Machine-learning estimates, not calculations

## monoclinic HfO2, Li replacing a Hf atom next to an Y_Hf substitution
ML-HSE06 results
remark: shallow levels aren't counted
transition level above valence band (-2/-4): 2.13 eV

## diamond-cubic Ge (Fd-3m), Li at an interstitial site directly beside one Sb atom in place of a host Ge atom
ML-predicted HSE06 results
remark: shallow levels aren't counted
+2/0 charge-state transition energy above the VBM: 0.64 eV